Mg2AlSbO6 (R3) was studied in ML-DD-r2SCANH with spin-orbit coupling, where its difference between the lowest direct and fundamental band gaps (E<sub>dir</sub> − E<sub>g</sub>) in DD-r2SCANH equals 0.090 eV.